Estimates, from a fitted model

Columns: ML-estimated shear modulus G [GPa]; ML-estimated formation enthalpy [eV/atom]; ML-estimated melting point T_m [kelvins]
Ti2AlC0.57N0.43 is 122 -0.95 2338
O4Ge is 15.7 -0.83 500
Pd1.6Mn0.4Si is 52 -0.62 1345
LiHoCdSe3 is 20.8 -1.47 1348
iodine(III) fluoride (Cmc21, #36) is 8.8 -1.32 351
BaTaF7 is 23.0 -3.75 928
selenium(VI) fluoride is 4.27 -1.62 154
Si5Pb3 is 31.0 0.21 827